Output of a DFT surrogate for materials that may not exist (not first-principles results)

CaCd on an amorphous silica substrate
functional: ML-r2SCAN
remark: a learned potential made the glass
ideal work of separation with unrelaxed surfaces: 2.22 J m-2

melt-quenched amorphous Se<sub>0.51</sub>Sn<sub>0.42</sub>As<sub>0.07</sub>
functional: ML-r²SCAN+rVV10
remark: a learned potential made the glass
tensile modulus: 25.4 GPa

triclinic B<sub>12</sub>H<sub>15</sub>N<sub>5</sub>O<sub>5</sub> in P-1
functional: ML-r²SCAN+rVV10
m<sub>h</sub>: 9.3 m_0

Ca(OH)2·H2O in Pmc21, (010) surface
functional: ML-r²SCAN+rVV10
ionization potential: 5.87 eV

cubic PdAu in Pm-3m, neutral Pd-site vacancy, under palladium-rich conditions
functional: ML-r2SCAN
formation enthalpy: 0.84 eV

InGaAs (31.25% In)/iron interface, coherently strained to (001)-oriented GaAs
functional: ML-HSE06 + spin-orbit coupling
remark: this method failed a lab check
conduction band discontinuity ΔE<sub>c</sub> (positive if higher in Fe): 0.45 eV

orthorhombic GaFe<sub>3</sub>Co<sub>3</sub>Te<sub>10</sub>Pd<sub>3</sub> in Pmm2
functional: ML-r2SCAN
B<sub>0</sub>: 51.1 GPa

4H-SiC(0001)/Ti<sub>3</sub>Au interface
functional: ML-r²SCAN with HSE06 band edges
remark: this method failed a lab check
n-type Schottky barrier: 1.01 eV

tetragonal LaSiAl<sub>3</sub> in I4mm
functional: ML-PBEsol + spin-orbit coupling
resistivity ρ at 300 K: 24.3 μΩ-cm

melt-quenched amorphous Hf<sub>0.59</sub>La<sub>0.23</sub>Zr<sub>0.18</sub>O<sub>1.89</sub>
functional: ML-r2SCAN
remark: a learned potential made the glass
static dielectric constant ε<sub>0</sub>: 21.5

(Ce,Eu)O<sub>x</sub>-inserted amorphous SiO<sub>2</sub>/HfO<sub>2</sub> (inserted cations: 75% Ce, 25% Eu)
functional: ML-r2SCAN
remark: a learned potential made the glass; this method failed a lab check; the HfO2 is largely crystalline
change in threshold voltage: -0.465 V

monoclinic NaPbB<sub>5</sub>O<sub>9</sub> in P2<sub>1</sub>/c, N substituting for O, Δμ at the growth limit of lowest defect ΔH<sub>f</sub>
functional: ML-r²SCAN with HSE06 band edges
remark: further charges may be stable
E<sub>form</sub> (E<sub>F</sub> at midgap): 1.62 eV